Approximate values: calculated results with some random noise added.

For the work of interfacial separation for La2BiO2(103) on a Mo(110) substrate, the approximate r2SCAN+rVV10 value is 2.1 J/m².
For S(O)-Al(Ga) in monoclinic Ga2O3, we find the approximate HSE06 hybrid DFT metastable (0/+) thermodynamic transition level below the conduction band edge to be 2.67 eV.
We consider the In0.9375Al0.0625As0.5P0.5/InAs1−xPx (x = 0.625) heterojunction on a (001) InAs0.375P0.625 substrate, for which the approximate HSE06 + SOC CBO (InAs0.375P0.625 relative to In0.9375Al0.0625As0.5P0.5) is -0.07 eV.
[approximate r2SCAN meta-GGA] The lowest energy found at a separation of 4.02 Å relative to the nearest-neighbor pair (charge state -1) for Sn(Hf)-N(O) in m-HfO2 is about 0.1 eV.
With the approximate r2SCAN+rVV10 with HSE06 band edges functional, the CBO (GeH relative to BiTeBr) for monolayer GeH stacked on monolayer BiTeBr (remark: unreliable, as it has next to no gap) works out to 2.1 eV.
Note on a vacancy of Hf next to interstitial Li in monoclinic HfO2 (P21/c) (remark: the atom fills the vacancy): (3−/−) thermodynamic transition level below the conduction band edge with approximate HSE06 hybrid DFT is 4.0 eV.
For a system consisting of O(i)-Si(La) in hexagonal La2O3, the approximate PBE0 (+/2+) thermodynamic transition level above the valence band edge is 1.42 eV.
The entry for CdS0.375Se0.625/AlSb on InAs(110) (remark: this method failed a lab check: barrier for electrons) records the approximate HSE06 + SOC CBO (AlSb relative to CdS0.375Se0.625) as about 1.15 eV.
